Calculated results with some random noise added

According to approximate HSE06, the Ta_Hf-Mg_Hf complex in HfO2 in Pca2_1 (remark: some electrons of Mg_Hf–Ta_Hf(-7) may be the host's own; Mg_Hf–Ta_Hf(-7) may not be converged; some electrons of Ta_Hf(-5) may be the host's own; Ta_Hf(-5) may not be converged) has an association energy (energy released on pairing) for (Mg_Hf-Ta_Hf)^7- formed from Mg_Hf^2- + Ta_Hf^5- of -1.45 eV.